Estimates, from a fitted model

# ML-estimated cell parameter c [ångströms]; ML-estimated melting point [K]; ML-estimated bulk modulus [gigapascals]; ML-estimated formation enthalpy [eV per atom]
TaRbCl6 (#148) 14.4, 660, 10.0, -1.76
PdLaSb (#186) 7.8, 1600, 77, -1.17
CoAgBr6 (#148) 14.8, 500, 21.4, -0.41
Co2EuO2Si (#139) 8.6, 1700, 116, -1.85
Ti2MgC (#194) 13.1, 1900, 111, -0.53
Co2Lu3(SO)2 (I4/mmm) 11.3, 1900, 113, -2.18
ScNi2B2N (I4/mmm) 9.8, 1900, 210, -0.80
Pr2Ba3Ta9P7 (P-6) 5.5, 2100, 113, -0.86
Er2TeO2 (P-3m1) 10.0, 2200, 94, -3.24
Os2LiCs3O9 (#194) 12.2, 930, 27.9, -1.59
Re0.94Ru0.06 (#194) 6.9, 3200, 369, -0.06
LaCsO2 (#194) 14.4, 1900, 67, -2.87
Ru2SnHo2 (#127) 4.52, 1700, 113, -0.56
NiInSm3S7 (#173) 6.3, 1600, 65, -1.69
V3RhS6 (P6322) 9.5, 1400, 87, -0.96
MgTl2Nb6Cl18 (#148) 20.0, 930, 31.1, -1.51
GdB2Pd3 (P6/mmm) 4.76, 1800, 168, -0.58
Cs2NaSbF6 (R-3m) 15.5, 850, 26.5, -2.78
Li17Ge6Au3 (#157) 5.7, 1100, 43.4, -0.41
La2Li0.67Cu0.33O4 (#139) 16.2, 1900, 119, -3.19
AgAl0.14Ga0.86Te2 (#122) 12.7, 1000, 41.9, -0.34
ScRu2B2N (I4/mmm) 8.1, 2000, 255, -0.80
Ag2Cu2PO4 (#132) 8.3, 1100, 70, -1.17
Ce2TeF4 (#166) 15.3, 1700, 71, -3.81